Machine-learning estimates, not calculations

I4/mcm CuAl2(211) on Cmcm LaRh(001) by ML-estimated r²SCAN+rVV10 → interfacial work of separation 2.7 J m-2
α-W(110)/face-centered cubic Ni(111) by ML-estimated r²SCAN+rVV10 → interfacial work of separation 5.57 J m-2
Cu(111)–SnO(001) interface by ML-estimated r²SCAN+rVV10 (remark: this method failed a lab check: a work of adhesion's change between two substrates) → interfacial work of separation 1.31 J m-2
F-43m ScAuSn(110) on I-42d CuInTe2(110) by ML-estimated r²SCAN+rVV10 → interfacial work of separation 1.65 J m-2
hexagonal WS2(0001)/trigonal BaMg2Bi2(0001) by ML-estimated r²SCAN+rVV10 → interfacial work of separation 0.38 J m-2
Fd-3m ZnCr2O4(100) on P63/mmc LaSeF(10-10) by ML-estimated r²SCAN+rVV10 → interfacial work of separation 1.51 J m-2
Pm-3n Nb3Pt(100) on R-3m KLaO2(10-14) by ML-estimated r²SCAN+rVV10 (remark: this method failed a lab check: work of separation) → interfacial work of separation 1.64 J m-2
cubic RbAu(110)/antifluorite K2Te(110) by ML-estimated r²SCAN+rVV10 → interfacial work of separation 0.5 J m-2
Pt3Sn(111)–B-terminated AlB2(0001) interface by ML-estimated r²SCAN+rVV10 (remark: this method has passed no lab check, and failed one on pairs that react) → interfacial work of separation 2.27 J m-2
tetragonal NbAs(001)/hexagonal MoSe2(0001) by ML-estimated r²SCAN+rVV10 (remark: this method failed a lab check: work of separation) → interfacial work of separation 1.83 J m-2
La(001)–Mg-terminated MgB2(0001) interface by ML-estimated r²SCAN+rVV10 (remark: this method has passed no lab check, and failed one on pairs that react) → interfacial work of separation 1.6 J m-2
cubic Laves phase HfMo2(111)/hexagonal BN(0001) by ML-estimated r²SCAN+rVV10 (remark: this method failed a lab check: work of separation) → interfacial work of separation 0.9 J m-2
trigonal Ti2O(0001)/cubic V3Sb(111) by ML-estimated r²SCAN+rVV10 → interfacial work of separation 4.27 J m-2
hexagonal Ru7B3(11-20)/orthorhombic LiC(101) by ML-estimated r²SCAN+rVV10 (remark: this method failed a lab check: work of separation) → interfacial work of separation 2.06 J m-2
cubic RuAl(110)/monoclinic CuAl(001) by ML-estimated r²SCAN+rVV10 → interfacial work of separation 3.69 J m-2
C40 TaGe2(10-11)/rhombohedral KDyS2(10-11) by ML-estimated r²SCAN+rVV10 (remark: this method failed a lab check: work of separation) → interfacial work of separation 0.86 J m-2
hexagonal TaS2(0001)/cubic NaCl(110) by ML-estimated r²SCAN+rVV10 (remark: this method failed a lab check: work of separation) → interfacial work of separation 0.28 J m-2
tetragonal Ni3P(110)/orthorhombic PtGe2(010) by ML-estimated r²SCAN+rVV10 → interfacial work of separation 2.33 J m-2
AlB2-type ThNi2(10-10)/cubic Cu3TaS4(110) by ML-estimated r²SCAN+rVV10 (remark: this method failed a lab check: work of separation) → interfacial work of separation 1.87 J m-2
cubic Pd13Te3(111)/rock-salt InTe(111) by ML-estimated r²SCAN+rVV10 → interfacial work of separation 2.5 J m-2
cubic HfC(100)/cubic SrTe(100) by ML-estimated r²SCAN+rVV10 (remark: this method failed a lab check: work of separation) → interfacial work of separation 0.56 J m-2
hexagonal Nb3S4(10-10)/hcp Os(0001) by ML-estimated r²SCAN+rVV10 → interfacial work of separation 2.47 J m-2
Pt(111)–Si-terminated CoSi(111) interface by ML-estimated r²SCAN+rVV10 (remark: this method has passed no lab check, and failed one on pairs that react) → interfacial work of separation 3.99 J m-2
P63/mmc V2AlC(0001) on Pm-3m NdZn(110) by ML-estimated r²SCAN+rVV10 → interfacial work of separation 3.25 J m-2